ML-HSE06 with spin–orbit coupling predicts that In0.25Ga0.75As0.6875Sb0.3125/AlAs0.6875P0.3125 on In0.4375Ga0.5625Sb(001) (remark: this method failed a lab check) has an electron barrier from the first layer into the second layer of 0.41 eV.